Estimated by a model fitted to DFT

Calculations on a F interstitial adjacent to a vanadium interstitial in B4 zinc oxide with ML-predicted HSE06 (remark: shallow levels aren't counted) yield a (0/+) donor level above the valence band of 2.38 eV.

With ML-HSE06, we obtain for the La_Zr-Cl_i complex in monoclinic ZrO2 (remark: shallow levels aren't counted) a (0/-1) level measured from the valence band maximum of 2.56 eV.

With surrogate HSE06, we obtain for the 1NN complex of the F-on-As substitution with the Y_Ga substitutional defect in zinc-blende GaAs (remark: shallow levels aren't counted) a +1/0 level, VBM-referenced of 0.63 eV.

Calculations on a K interstitial beside Mn at a Ga site in wurtzite GaN (P63mc) with ML-estimated HSE06 yield an energy lowering upon pairing, Mn_Ga(0) + K_i(+1) → Mn_Ga–K_i(+1) of 0.31 eV.

With ML-HSE06, we obtain for a complex of Zn at a site normally held by Si and substitutional In on the Si site at nearest-neighbour separation in silicon an energy lowering upon pairing, In_Si(-1) + Zn_Si(0) → In_Si–Zn_Si(-1) of 1.09 eV.

Calculations on Fe_Pt–V_Pt pair in Pt (fcc) with ML-r2SCAN yield a long-range migration barrier of 1.26 eV.

Calculations on B on Si's site next to Ge on Hf's site in hafnon, HfSiO4 with ML-HSE06 yield a stabilization energy of the pair in B_Si(-1) + Ge_Hf(-2) → B_Si–Ge_Hf(-3) of -0.45 eV.

With surrogate HSE06, we obtain for Y on Zr's site next to interstitial Cu in HfZrO4 (Pc) (an ordered alloy) (remark: shallow levels aren't counted) a position of the 0/-2 level above the VBM of 4.89 eV.